1. amorphous Al63N37 oxynitride with 33% N: ML-r2SCAN+rVV10 (remark: a learned potential made the glass) formation energy per atom -2.1 eV per atom
2. HfO2 covered by AlLu, with 2 interfacial O atoms per nm²: ML-r²SCAN (remark: a learned potential made the glass) unrelaxed interfacial separation energy per unit area 3.6 J/m^2
3. Li4GeO4 (Cmcm, orthorhombic), vanadium atom occupying a Li lattice site: ML-DD-RSH-CAM (remark: further charges may be stable) E(0/+) - E_VBM 6.9 eV
4. Mg4PNTe (I4mm, tetragonal), (100) face, from the bulk band edges: ML-HSE06 ionization potential (IP) 4.9 eV
5. cubic BaF2(111)/tetragonal BaSrTi2O6(100) [perovskite (110)] heterojunction: ML-r2SCAN+rVV10 with HSE06 band edges VBO (BaF2 relative to BaSrTi2O6) -2.9 eV
6. lead cesium chromium chloride (PbCsCrCl6) (P312, trigonal): ML-r2SCAN+U+rVV10 hole effective mass mp* 13 m_e
7. In0.93Hf0.07O1.53 glass: ML-r2SCAN+rVV10 (remark: a learned potential made the glass) material density 7.1 g cm⁻³
8. SrIn3P5O15 (P-4m2, tetragonal): ML-HSE06 estimated energy band gap 3.9 eV
9. intermetallic Cs2Au5In8 (P3m1, trigonal): ML-r²SCAN heat of formation -0.3 eV per atom
10. ordered Zr0.5Ti0.5OS (P2_1, monoclinic): ML-r2SCAN+rVV10 K0 144 GPa
11. samarium copper silicide (SmCuSi) (P6_3/mmc, hexagonal): ML-r²SCAN plasma energy 2.8 eV
12. calcium strontium silver arsenide (Ca3Sr2Ag4As6) (P31m, trigonal), neutral missing Ca atom (v_Ca), calcium chemical potential at its upper limit: ML-r²SCAN ΔEf 4.4 eV
13. Pt6AuGa (P4/mmm), (101) surface: ML-r²SCAN E_ads(O) from r2SCAN 1.2 eV
14. C4H4BrCuO4PW (P2_1/c, monoclinic): ML-r2SCAN+rVV10 hole effective mass mp* 9 m_e
15. tetragonal CaO2(001)/rhombohedral NaBiO3(0001): ML-r2SCAN+rVV10 (remark: this method failed a lab check) work of interfacial separation 0.4 J/m^2
16. amorphous SiO2/HfO2 with an oxide layer of 75% Ra and 25% Cs: ML-r²SCAN (remark: a learned potential made the glass; this method failed a lab check; the HfO2 is largely crystalline) Vth shift -1.47 V